ML estimates for possibly hypothetical materials (not first-principles results):

compound, space group, theory, plasma frequency ωp [eV]
Sc8Zn3Ag4Rh9, C2, ML-DFT (r2SCAN), 3.01
orthorhombic CrGa3Ir16Mn9V3, Pmm2, ML-DFT (r2SCAN), 2.84